# Learned estimates of DFT results

* CrMn2La2Na2O10 [I4/mmm, #139]: ML-r²SCAN Fermi-level density of states 0.083 per eV per atom
* Ra3Zn(SeO3)4 [I41/a]: ML-r2SCAN shifted to the HSE06 gap direct absorption edge (α = 1 μm⁻¹) 5.54 eV